Machine-learning estimates, not calculations

crystal, functional, remark, ideal work of separation [J m-2]
Co(0001)/ZnGa2O4(001) (spinel structure) stack, ML-r²SCAN+rVV10, this method failed a lab check: a work of adhesion's change between two substrates, 1.4
Nb2GaC(0001)/ZrH2(101) junction, ML-r²SCAN+rVV10, -, 3.3
hexagonal C(0001)/AlAsO4(0001) junction, ML-r²SCAN+rVV10, this method failed a lab check: work of separation, 0.3
Ag(100)/YB2(11-20) junction, ML-r²SCAN+rVV10, -, 2
P4/nmm CaHCl(001) on Fm-3m HfO2(110), ML-r²SCAN+rVV10, -, 0.4
FeNi3(111)/SrO2(001) junction, ML-r²SCAN+rVV10, this method failed a lab check: work of separation, 3.6
Ca(111)/Nb2C(01−12) (anti-CdI2 structure) stack, ML-r²SCAN+rVV10, "this method has passed no lab check, and failed one on pairs that react", 2
I41/amd Sn(110) on Cmcm NaAlF4(010), ML-r²SCAN+rVV10, this method failed a lab check: work of separation, 0.2
Li3N(10-10)/CaGeN2(110) junction, ML-r²SCAN+rVV10, -, 1.2
Ag2BaGeS4(001)/AuBr(001) junction, ML-r²SCAN+rVV10, -, 0.2
I4/mcm W5Si3(110) on Pna21 MgGeN2(100), ML-r²SCAN+rVV10, this method failed a lab check: work of separation, 2.7
Sb(0001)/GeO2(0001) (quartz structure) stack, ML-r²SCAN+rVV10, this method failed a lab check: a work of adhesion's change between two substrates, 0.3